Compound, Space group, Theory, Average electron effective mass [m_0]
CPN3, R-3c, "ML-HSE06 with spin-orbit coupling where it matters, over all directions", 0.79
C18H14N8, P-1, ML-r²SCAN+rVV10, 5.5
Li6SbH2I, Fm-3m, ML-r²SCAN+rVV10, 0.39
Ag32Cu15Sr2O4(AsO4)15, P1, "ML-r²SCAN, without spin-orbit coupling, over all directions", 1.66
LaI2Cl, Cmcm, ML-r²SCAN+rVV10, 2.20
AgSeS2O8, C2/m, ML-r²SCAN+rVV10, 6.4
NdGaSi2O7, P21/c, ML-r2SCAN, 0.48
Ba2(CN2)Cl2, C2/m, ML-r²SCAN+rVV10, 0.67